Surrogate-model predictions

With surrogate r2SCAN+rVV10, we obtain for SrP (101̄0) grown on tetragonal BaTiO₃ (100) an ideal work of separation (W_sep) of 1.61 J/m2.
With surrogate r2SCAN+rVV10, we obtain for VNi₃ (001) grown on HfN (100) an ideal work of separation (W_sep) of 3.29 J/m2.
Calculations on V₂AlC (0001) grown on Mo₃Si (110) with surrogate r2SCAN+rVV10 yield an ideal work of separation (W_sep) of 5.01 J/m2.
With surrogate r2SCAN+rVV10, we obtain for NbIr₃ (100) grown on MgSe (100) (remark: this method failed a lab check: work of separation) an ideal work of separation (W_sep) of 2.08 J/m2.
With surrogate r2SCAN+rVV10, we obtain for Pt₅Se₄ (001) grown on SrGa₄O₇ (001) (remark: this method failed a lab check: work of separation) an ideal work of separation (W_sep) of 0.93 J/m2.
Calculations on ZrTe₅ (010) grown on WC (101̄1) with surrogate r2SCAN+rVV10 yield an ideal work of separation (W_sep) of 1.65 J/m2.
With surrogate r2SCAN+rVV10, we obtain for MgAl₂C₂ (101̄1) grown on BaMg₂P₂ (101̄1) an ideal work of separation (W_sep) of 0.86 J/m2.
With surrogate r2SCAN+rVV10, we obtain for SrMg₂As₂ (101̄1) grown on RbTbSe₂ (101̄1) an ideal work of separation (W_sep) of 0.65 J/m2.